formula, space group, functional, energy separation to the next valence band of the same spin [eV]
LiYNpSe₄, Pmna, ML-r2SCAN+rVV10, 0.01
MnIn2SeS3, P1, ML-DFT-r2SCAN, 0.06
Y2CrSbO8, C2/c, ML-r2SCAN+U, 0.06
Ni₂GaO₂(BiO₃), Pbam, ML-r2SCAN+U, 0.01
KUCl₆, C2, ML-r2SCAN+rVV10, 0.77
Ta₃MnCr₃Pb₆O₂₀, Fm3̄m, ML-r2SCAN+U, 0.01
Y₃NiGaS₇, P6₃, ML-DFT-r2SCAN, 0.00
Ge₈MnSi₆O₂₁, R3̄c, ML-r2SCAN+U, 0.01
GaCrAl₄O₁₂, C2, ML-r2SCAN+U, 0.06
Sr₆BaCr₄O₁₈, P1, ML-r2SCAN+U, 0.02
NdBiMnFeO₆, R3, ML-r2SCAN+U, 0.34
K₄Er₃NpS₈, R3̄m, ML-r2SCAN+rVV10, 0.01